# Output of a DFT surrogate for real and hypothetical materials (not calculations)

* BaCa7O13 (P-421c, #114): ML-DFT (r2SCAN) sound velocity v_T (shear mode) 3.6 km s⁻¹
* Rh3PtNi4 (I4/mmm): ML-DFT (r2SCAN) R(633 nm) 73 %